Read every value below as a machine-learned estimate of what the stated method would give, not as a calculation or measurement. Some random noise has been added.

In ML-estimated r2SCAN, the dopant segregation energy (best interface site relative to the semiconductor interior, negative if the interface is preferred) associated with one Zn atom in an interstitial position where NiSi2 meets Ge(001) (remark: an idealized interface) is -2.5 eV.
The predicted pair binding energy for one Au atom in an interstitial position immediately neighbouring a single Hf atom replacing W in bulk 2H-WS2 (remark: all defects neutral), using ML-estimated HSE06, is about 1.4 eV.
ML-estimated HSE06 neutral complex binding energy for a single N atom replacing Ge directly beside P on the Ge sublattice in SiGe, ordered as zinc blende (the real alloy is random): 0.8 eV.
The work of separation after relaxation for LaPO4(010) (monazite structure) coated with Sb(0001), with Zr at 7.0 atoms per nm² at the boundary (remark: not checked against measurements), according to ML-estimated r2SCAN, is 0.0 J/m².
In this work, the pair binding energy for a pair of adjacent defects in SiGe (F-43m) comprising Re on the Si sublattice and substitutional Ag on the Ge site (remark: all defects neutral) at the ML-estimated HSE06 level is 1.2 eV.
Within the ML-estimated HSE06 approximation, the defect binding energy (pair and separate parts all uncharged, positive means bound) for a complex of interstitial Sc and one W atom in place of a host Sn atom at nearest-neighbour separation in SnO2 takes the value about 0.46 eV.
The short answer is that the ML-estimated r2SCAN dopant segregation energy (best interface site relative to the semiconductor interior, negative if the interface is preferred) for the Ag interstitial at the plane of contact between V and Si(110) (remark: an idealized interface) is -2.3 eV.
In the case of CuAu(101) on NaF(001) (rock salt structure) with a sheet density of 7.2e14 O atoms per cm² where the two meet (remark: this method failed a lab check: a work of adhesion's change between two substrates), the relaxed adhesion energy (work per area to split the interface, minimized over which surface keeps the impurity) from ML-estimated r2SCAN+rVV10 is 0.3 J/m2.
With ML-estimated HSE06, the sequential binding energy (energy with which the preformed neutral cluster holds one further neutral interstitial) for the defect in silicon made by adding one Li atom in an interstitial position to a complex of one vacancy and one As on adjoining lattice sites is about 2.2 eV.
What does ML-estimated r2SCAN+rVV10 give for the relaxed work of separation (impurity left on the energetically preferred surface) of Nb(110) on YB-ended YB2(11-21) (aluminium diboride structure) with 0.83 ML of N where the two meet (remark: this method has passed no lab check, and failed one on pairs that react)? 3.02 J/m².
The ML-estimated r2SCAN+rVV10 functional places the interfacial work of separation (both surfaces relaxed, impurity retained by the one that binds it more strongly) for the Pb(111)/ZrO2(-111) (baddeleyite structure) interface after the addition of F at 1 monolayer coverage (remark: this method failed a lab check: a work of adhesion's change between two substrates) at 1.1 J/m2.
System: the LaOs2/Si(111) heterointerface hosting a single O interstitial (remark: an idealized interface); functional: ML-estimated r2SCAN; dopant segregation energy (positive if the dopant prefers the semiconductor interior to every interface site): -2.5 eV.
According to ML-estimated HSE06, the pair stabilization energy (energy saved by combining two neutral defects into a neutral complex) for a defect pair in SiGe (F-43m) with Ta substituting for Ge next to the F_Si substitutional defect equals 2.14 eV.
System: Hf5Si3 on Ge(001) with one Ni atom in an interstitial position at the interface (remark: an idealized interface); functional: ML-estimated r2SCAN; best-site segregation energy: -1.8 eV.
For reference, the ML-estimated r2SCAN impurity-modified work of separation for the interface between W(110) and fluorite-type ThO2(111) containing an amount of Zr equivalent to 0.67 ML (remark: not checked against measurements) is 1.5 J/m².
The entry for vanadium substituting for Si directly beside a single Mn interstitial in SiGe, ordered as zinc blende (the real alloy is random) (remark: all defects neutral) records the ML-estimated HSE06 binding energy as about 2.0 eV.
